A fitted model's guesses for possibly hypothetical materials (not first-principles results)

orthorhombic BaCu10Ag (space group Pmmm) / ML-DFT-r2SCAN / ωp 4.96 eV
monoclinic LaCu3Ni3GeP8 (space group P2/m) / ML-DFT-r2SCAN / ωp 3.20 eV
rhombohedral Zr2B (space group R-3m) / ML-DFT-r2SCAN / ħω_p (r²SCAN) 3.79 eV
MnPtKO6 (space group C2/m) / ML-r²SCAN+U / ωp 0.85 eV
Sc2Ru3Al (space group P63/mmc) / ML-DFT-r2SCAN / ωp 3.45 eV
monoclinic Ag2Au2Al3 (space group C2/m) / ML-DFT-r2SCAN / ωp 6.19 eV
Y2Pd4Zn5 (space group Fmmm) / ML-DFT-r2SCAN / ωp 3.70 eV
tetragonal Y2NbAuC (space group P4/mmm) / ML-DFT-r2SCAN / ωp 3.39 eV
orthorhombic Zn2Co7OsRu8Au3 (space group Amm2) / ML-DFT-r2SCAN / ωp 3.15 eV
orthorhombic Cs2BaAu4 (space group Immm) / ML-DFT-r2SCAN / ωp 2.29 eV
cubic Ba7Cu (space group Fm-3m) / ML-DFT-r2SCAN / ωp 1.78 eV
TiCoIr2 (space group P4/mmm) / ML-DFT-r2SCAN / ωp 4.75 eV